Within ML-r2SCAN meta-GGA, trigonal FeGa2 in P-3m1, No. 164 is found to have a colour CIELAB (L*) of 76.3.

hexagonal RhBr3 in P63/m, No. 176 was studied in ML-HSE06 hybrid DFT, where its estimated band gap with spin-orbit coupling equals 2.38 eV.

tetragonal AgBiF4 in I41md, No. 109 was studied in ML-r2SCAN meta-GGA, where its estimated least direct gap slope with log volume equals 2.68 eV.

orthorhombic Y3ThSb4 in Cmmm, No. 65 was studied in ML-r2SCAN+rVV10, where its net moment equals 0.000 μB per atom.